Machine-learning estimates, not calculations

When Cmcm Zr3AlN(001) on I41md NbP(101) is calculated with ML-predicted r2SCAN+rVV10, the work of separation W_sep is 4.7 J/m^2. We ran ML-predicted r2SCAN+rVV10 on the rhombohedral PtCoO2(0001)/trigonal IrGe4(0001) interface and found that its work of separation W_sep is 4.6 J/m^2. We ran ML-predicted r2SCAN+rVV10 on P6/mmm TaB2(0001) on P21/m Pt6Si5(001) and found that its work of separation W_sep is 4.6 J/m^2. When Pnnm InS(010) on Pn-3m Cu2O(111) is calculated with ML-predicted r2SCAN+rVV10, the work of separation W_sep is 1.2 J/m^2. When the cubic YMg(100)/cubic Ir3Ge7(100) interface is calculated with ML-predicted r2SCAN+rVV10, the work of separation W_sep is 3.3 J/m^2. When the cubic V3Sn(111)/cubic NdZn(100) interface is calculated with ML-predicted r2SCAN+rVV10, the work of separation W_sep is 3.1 J/m^2. When the hexagonal AlTi4N3(0001)/hexagonal Sr(0001) interface is calculated with ML-predicted r2SCAN+rVV10, the work of separation W_sep is 2.1 J/m^2. When I-42m V3S(110) on Fm-3m Li3Sb(100) is calculated with ML-predicted r2SCAN+rVV10 (remark: this method failed a lab check: work of separation), the work of separation W_sep is 1.3 J/m^2. When the orthorhombic W2C(111)/cubic MgPd(100) interface is calculated with ML-predicted r2SCAN+rVV10, the work of separation W_sep is 3.8 J/m^2. When the monoclinic MnPS3(001)/trigonal SnSe2(0001) interface is calculated with ML-predicted r2SCAN+rVV10, the work of separation W_sep is 0.2 J/m^2. When Im-3m Li(110) on P3221 SiO2(10-11) is calculated with ML-predicted r2SCAN+rVV10 (remark: this method failed a lab check: work of separation), the work of separation W_sep is 3.2 J/m^2. We ran ML-predicted r2SCAN+rVV10 on Pnma CsPbBr3(010) on I4/mmm SnF4(001) and found that its work of separation W_sep is 0.3 J/m^2.